Machine-learning estimates, not calculations

compound  case  theory  binding energy associated with Hf_Al(0) + Sn_Al(-1) → Hf_Al–Sn_Al(-1) [eV]
wurtzite AlN  Hf_Al-Sn_Al complex  ML-estimated HSE06  1.21